{"formula": "Ni2O8Ti3", "sg": "C2/m", "case": "Ni diffusion via vacancies, ion charge: 2, path: the easiest", "xc": "ML-r2SCAN+rVV10 on a learned potential's paths", "migration barrier [eV]": 1.1}
{"formula": "AlBO4Sn", "sg": "Cc", "case": "for T = 300 K", "xc": "ML-r2SCAN+U", "isotopically pure lattice thermal conductivity [W/(m K)]": 5}
{"formula": "NdTa2GeC2", "sg": "P63/mmc", "case": "(20-23) surface", "xc": "ML-r2SCAN", "surface energy [J/m²]": 1.8}
{"formula": "AuPb3/H-terminated diamond (110)", "xc": "ML-r2SCAN with HSE06 band edges", "remark": "this method failed a lab check", "electron barrier [eV]": 4.9}
{"formula": "HgRb6Te4", "sg": "P63mc", "xc": "ML-r2SCAN and r2SCAN+rVV10", "electronic permittivity": 4.2}
{"formula": "C16RuSi15", "sg": "P3m1", "case": "C monovacancy (V_C), in the growth environment that most promotes this defect", "xc": "ML-r2SCAN with HSE06 band edges", "remark": "further charges may be stable", "formation energy with Fermi level in mid gap [eV]": 2.6}
{"formula": "InPY3(210) surface", "sg": "Pm-3m", "xc": "ML-r2SCAN", "surface energy [J/m²]": 1.2}
{"formula": "LiCuSnS3", "sg": "Cc", "case": "Sn vacancy", "xc": "ML-r2SCAN+rVV10 with HSE06 band edges", "remark": "further charges may be stable", "transition level above valence band (0/-1) [eV]": 0.8}
{"formula": "Hf2S3Se", "sg": "P-3m1", "case": "As substituting for Se (As_Se)", "xc": "an ML model of the study of a defect (r2SCAN+rVV10, against HSE06's band edges, with one trapped carrier's self-interaction removed)", "remark": "further charges may be stable", "defect's formation energy in mid-gap, under the growth that favours it [eV]": 1.2}
{"formula": "Ga2LaO6Y", "sg": "R3", "xc": "ML-r2SCAN, quasi-harmonic to first order", "mean linear thermal expansion at 300 K by r2SCAN [10⁻⁶/K]": 9}
{"formula": "Lu2O2S", "sg": "P-3m1", "case": "interstitial Lu", "xc": "ML-r2SCAN with HSE06 band edges", "remark": "further charges may be stable", "transition level above valence band (+1/0) [eV]": 3.8}
{"formula": "Al6F27RbSi2", "sg": "P63/mmc", "xc": "ML-r2SCAN", "mean electron mass [electron masses]": 0.7}